Machine-learning estimates, not calculations

compound & space group & system & functional & remark & result \\
\hline
monoclinic HfO2 & P21/c & N atom occupying an O lattice site complexed with an O-site vacancy & ML-predicted HSE & shallow levels aren't counted & transition level above valence band (0/-1) 4.38 eV \\
B4 ZnO & - & C atom occupying a Zn lattice site complexed with a Cl atom occupying an O lattice site & estimated HSE & - & binding energy (positive if they attract) (C_Zn(0) + Cl_O(+1) → C_Zn–Cl_O(+1)) 1 eV \\
wurtzite AlN & P63mc & Mg atom occupying an Al lattice site complexed with a Sn atom occupying an Al lattice site & surrogate HSE & - & binding energy (positive if they attract) (Mg_Al(-1) + Sn_Al(+1) → Mg_Al–Sn_Al(0)) 0.56 eV \\
monoclinic ZrO2 & P21/c & N atom occupying an O lattice site complexed with a Cr interstitial defect & ML-predicted HSE & shallow levels aren't counted & transition level below conduction band (+1/0) 1.94 eV \\
HfZrO4 & Pc & In atom occupying a Hf lattice site complexed with a N interstitial defect, chemically ordered alloy & estimated HSE & - & binding energy (positive if they attract) (In_Hf(-1) + N_i(-1) → In_Hf–N_i(-2)) -0.04 eV \\
rutile SnO2 & P42/mnm & Se atom occupying an O lattice site complexed with a Co interstitial defect & estimated HSE & - & binding energy (positive if they attract) (Se_O(+2) + Co_i(+3) → Se_O–Co_i(+5)) -1.06 eV \\
beta-Ga2O3 & - & La atom occupying a Ga lattice site complexed with a Li interstitial defect & surrogate HSE & - & binding energy (positive if they attract) (La_Ga(0) + Li_i(+1) → La_Ga–Li_i(+1)) 0.14 eV \\
rutile TiO2 & - & Lu atom occupying a Ti lattice site complexed with a W atom occupying a Ti lattice site & ML-predicted HSE & - & binding energy (positive if they attract) (Lu_Ti(-1) + W_Ti(-1) → Lu_Ti–W_Ti(-2)) 0.02 eV \\
diamond cubic Si & Fd-3m & C interstitial defect complexed with a vanadium interstitial defect & ML-HSE & - & binding energy (positive if they attract) (C_i(-1) + vanadium_i(0) → C_i–vanadium_i(-1)) 2.24 eV \\
low quartz (SiO2) & - & Be atom occupying a Si lattice site complexed with a K interstitial defect & ML-predicted HSE & - & binding energy (positive if they attract) (Be_Si(0) + K_i(+1) → Be_Si–K_i(+1)) 1.2 eV \\
diamond-cubic Ge & Fd-3m & As on Ge's site next to interstitial Cl & ML-predicted HSE & - & binding energy (positive if they attract) (As_Ge(+1) + Cl_i(+1) → As_Ge–Cl_i(+2)) -0.15 eV \\
CaF2 & Fm-3m & Br atom occupying a F lattice site complexed with a Cl atom occupying a F lattice site & surrogate HSE & - & binding energy (positive if they attract) (Br_F(+2) + Cl_F(+1) → Br_F–Cl_F(+3)) 0.89 eV \\